ML-r2SCAN predicts that ZrCu5 on InAlAs2(001) has an interface energy of 0.45 J/m².
ML-r2SCAN gives the (101) surface of BaRuS3 in Pnma a surface energy of 0.49 J/m2.